Sr3Ta5Zn9Pt8Rh29 (space group P-1) by ML-r2SCAN => light transmittance τ_v of a 10 nm layer 16 %
NiPdAs4 (space group P21/c) by ML-r2SCAN+rVV10 => Re(ε) at 633 nm 11